Estimates, from a fitted model

Columns: ML-estimated ionization energy [electron volts]; ML-estimated Debye temperature [kelvin]
CuSn$_{6}$Se$_{3}$S$_{4}$ = 5.0 205
germanium monoxide = 5.7 380
C2/m NiAsS3 = 6.2 245
CaAsClO = 5.9 249
aluminum monosulfide = 6.6 323
Rb3Sm2Br9 = 6.9 132
CsBaCoF$_{6}$ = 6.1 216
Cu1.67Tl0.13S = 4.9 238
H$_{5}$CSnI$_{3}$Cl$_{2}$ = 6.1 132
Sm2Eu3S6 = 4.1 263
GeH6CBr3N = 6.2 175
Ba$_{0.98}$B$_{0.02}$TeO$_{3}$ = 5.9 243